Rough figures, taken from calculations and perturbed at random

Calculations on Lu(Hf)–Cu(i) in monoclinic hafnium oxide in P2_1/c with approximate HSE yield a binding energy (positive if they attract) (between neutral defects) of 4.52 eV.
Calculations on N on O's site next to interstitial Li in α-quartz SiO2 in P3221 with approximate HSE (remark: the host may rearrange around N_O–Li_i(-2); some electrons of N_O–Li_i(-2) may be the host's own; the host may rearrange around Li_i(-1)) yield a binding energy (positive if they attract) (N_O(-1) + Li_i(-1) → N_O–Li_i(-2)) of 0.56 eV.
Calculations on N(O)–Zn(Al) in α-alumina with approximate HSE yield a binding energy (positive if they attract) (N_O(-1) + Zn_Al(-1) → N_O–Zn_Al(-2)) of -0.56 eV.